ML-r2SCAN with HSE06 band edges gives Ti3Au on 4H-SiC(0001) (remark: this method failed a lab check) a barrier height ΦBn of 1.01 eV. ML-r2SCAN with HSE06 band edges gives the ZnO (0001)–Sm interface (remark: this method failed a lab check; 4f levels left out) a barrier height ΦBn of 0.01 eV. ML-r2SCAN with HSE06 band edges gives the AlGaSb2 (001)–Sc3RuC4 interface (remark: this method failed a lab check) a barrier height ΦBn of 0.30 eV. ML-r2SCAN with HSE06 band edges gives the AlAs (110)–VZn3 interface (remark: this method failed a lab check) a barrier height ΦBn of 0.96 eV. ML-r2SCAN with HSE06 band edges gives Mo3Ga on CdS(000-1) (remark: this method failed a lab check) a barrier height ΦBn of 0.49 eV. ML-r2SCAN with HSE06 band edges predicts that the Si (110)–LaZn interface, with segregated P (remark: this method failed a lab check) has a barrier height ΦBn of 0.41 eV. ML-r2SCAN with HSE06 band edges predicts that the GaN (10-10)–PdBi2 interface (remark: this method failed a lab check) has a barrier height ΦBn of 1.22 eV. ML-r2SCAN with HSE06 band edges gives the H-terminated diamond (100)–ScAs interface (remark: this method failed a lab check) a barrier height ΦBn of 4.35 eV. ML-r2SCAN with HSE06 band edges predicts that PdSi on O-terminated diamond(111) (remark: this method failed a lab check) has a barrier height ΦBn of 3.07 eV. ML-r2SCAN with HSE06 band edges gives the In2AsP (001)–ZrB12 interface (remark: this method failed a lab check) a barrier height ΦBn of -0.17 eV. ML-r2SCAN with HSE06 band edges predicts that Dy on 3C-SiC(001) (remark: this method failed a lab check; 4f levels left out) has a barrier height ΦBn of 0.43 eV. ML-r2SCAN with HSE06 band edges predicts that the β-Ga2O3 (-201)–CuGa2 interface (remark: this method failed a lab check) has a barrier height ΦBn of 0.40 eV. ML-r2SCAN with HSE06 band edges predicts that the diamond (100)–Mg2Au interface (remark: this method failed a lab check) has a barrier height ΦBn of 4.55 eV. ML-r2SCAN with HSE06 band edges predicts that the ZnTe (001)–Hf2Ga3 interface (remark: this method failed a lab check) has a barrier height ΦBn of 1.27 eV. ML-r2SCAN with HSE06 band edges gives Er on AlN(000-1) (remark: this method failed a lab check; 4f levels left out) a barrier height ΦBn of 1.90 eV. ML-r2SCAN with HSE06 band edges predicts that LaPb3 on In2AsP(110) (remark: this method failed a lab check) has a barrier height ΦBn of -0.17 eV. ML-r2SCAN with HSE06 band edges predicts that the Si (111)–NbNi3 interface (remark: this method failed a lab check) has a barrier height ΦBn of 0.53 eV. ML-r2SCAN with HSE06 band edges gives the AlN (000-1)–Ti2Pd3 interface (remark: this method failed a lab check) a barrier height ΦBn of 2.35 eV. ML-r2SCAN with HSE06 band edges gives the 6H-SiC (0001)–OsO2 interface (remark: this method failed a lab check) a barrier height ΦBn of 1.56 eV. ML-r2SCAN with HSE06 band edges gives the diamond (100)–NbSn2 interface (remark: this method failed a lab check) a barrier height ΦBn of 4.13 eV. ML-r2SCAN with HSE06 band edges predicts that the ZnSe (110)–Ti3Cu4 interface (remark: this method failed a lab check) has a barrier height ΦBn of 0.56 eV. ML-r2SCAN with HSE06 band edges predicts that ScRh3 on AlN(0001) (remark: this method failed a lab check) has a barrier height ΦBn of 3.12 eV. ML-r2SCAN with HSE06 band edges predicts that the Si (110)–CrB interface, with segregated B (remark: this method failed a lab check) has a barrier height ΦBn of 0.59 eV. ML-r2SCAN with HSE06 band edges predicts that the O-terminated diamond (100)–Ti3Pt interface (remark: this method failed a lab check) has a barrier height ΦBn of 2.87 eV.